Calculated results with some random noise added

When the silicon vacancy in 4H-SiC is calculated with approximate HSE06 (remark: v_Si(+1) can rearrange into a lower defect; v_Si can rearrange into a lower defect; at or just beyond a band edge in HSE06), the transition level for +1/0 relative to the VBM is -0.23 eV.

We ran approximate HSE06 on Si on Zr's site next to a vacancy of O in baddeleyite (ZrO2) and found that its 0/-1 thermodynamic level (from VBM) is 4.7 eV.